Rough figures, taken from calculations and perturbed at random

crystal	symmetry	system	theory	remark	result
molybdenite (MoS2)	P63/mmc	vacant Mo site and the F_S substitutional defect side by side	approximate HSE06	-	pair binding energy at total charge -2 1.82 eV
wurtzite GaN	-	substitutional Sn on the Ga site immediately neighbouring C occupying one N site	approximate HSE06	the host may rearrange around C_N(+3)	binding energy when E_F lies at the valence band's top 0.02 eV